Surrogate-model predictions

Compound, Theory, Remark, Result
Pm-3m TiTc(100) on P4/mcc TaTe4(100), surrogate r2SCAN+rVV10, -, work of interfacial separation 2.5 J m⁻²
BaAg₂(011)/CsAgO(101), surrogate r2SCAN+rVV10, this method failed a lab check: work of separation, work of interfacial separation 0.7 J m⁻²
CdF₂(110) covered by CoAl(110), surrogate r2SCAN+rVV10, this method failed a lab check: a work of adhesion's change between two substrates, work of separation (WoS) 1.3 J m⁻²
TiRu(111)/TiB₂(0001), surrogate r2SCAN+rVV10, -, work of interfacial separation 5.2 J m⁻²
Pnma SrRuO3(010) on Pnma Sb2S3(101), surrogate r2SCAN+rVV10, this method failed a lab check: work of separation, work of interfacial separation 1.3 J m⁻²
N-ended Ta₂N(0001) covered by Rh(001), surrogate r2SCAN+rVV10, "this method has passed no lab check, and failed one on pairs that react", work of separation (WoS) 3.4 J m⁻²
HgPo(100)/SrF₂(110), surrogate r2SCAN+rVV10, this method failed a lab check: work of separation, work of interfacial separation 0.3 J m⁻²
TaC(100)/LuIr₂(111), surrogate r2SCAN+rVV10, -, work of interfacial separation 3.2 J m⁻²